Estimated by a model fitted to DFT

Calculations on a single Ti atom replacing Y and a vacancy on the O sublattice on neighbouring sites in cubic Y2O3 (space group Ia-3) with ML-predicted HSE06 (remark: shallow levels aren't counted) yield a +3/+2 level relative to the VBM of 3.09 eV.
Calculations on one P atom in place of a host O atom next to Si substituting for Hf in monoclinic HfO2 with surrogate HSE06 yield a pair binding energy at total charge +5 of 3.09 eV.
Calculations on Cl on the Se site next to an O atom at an interstitial site in zinc-blende ZnSe with ML-HSE06 yield a pair binding energy for a Fermi level at mid-gap of 0.29 eV.
With ML-HSE06, we obtain for a single B vacancy next to the Cr interstitial in zinc-blende BAs a binding energy for v_B(-2) + Cr_i(+1) → v_B–Cr_i(-1) of 2.88 eV.